Ti3Al4C6(10-17) surface [R-3m] by ML-DFT (r2SCAN) => γ_surf 1.5 J/m²
Al5As3S3 [Cm] by ML-HSEsol (remark: without LO-TO splitting) => highest phonon wavenumber at q = 0 (without LO–TO splitting) 479 cm^-1
ZrSe2 monolayer contacted by RuO2(110) by ML-r2SCAN+rVV10 => unrelaxed work of separation W_sep 0.3 J/m²
Ac3Bi3B2Ru4O20 [P-1] by ML-PBEsol+U => static dielectric constant ε0 29
Mg(0001)/TiO2(101) (rutile structure) interface by ML-r2SCAN+rVV10 with HSE06 band edges => n-type Schottky barrier height 0.3 eV
LuAlB2O6 [C2/c], neutral O vacancy, O-rich by ML-DFT (r2SCAN) => E_f 6.6 eV
LaY4SnAs4 [Imma] by ML-r2SCAN+rVV10 => predicted E_gap 0.0 eV
NaSrCl3(0001) surface [R-3] by ML-DFT (r2SCAN) => VBM depth below vacuum 8.0 eV